Formula & Symmetry & Case & Functional & Remark & Result \\
\hline
C7S2I2N2F3 & #161 & - & ML-hybrid DFT (HSE06) & - & estimated band gap 1.5 eV \\
cesium zinc titanium oxide Cs2ZnTiO4 & #7 & - & ML-DFT (r2SCAN) & - & hole mass 7 m_e \\
ordered Mg0.75Hg0.25S & #29 & Ag(Mg) center & ML-r2SCAN+rVV10 with HSE06 band edges & further charges may be stable & transition level above valence band (+1/0) 0.6 eV \\
amorphous Sn72Ga11In11Zn6 oxide & - & - & ML-r2SCAN+rVV10 & a learned potential made the glass & density 6.5 g/cm³ \\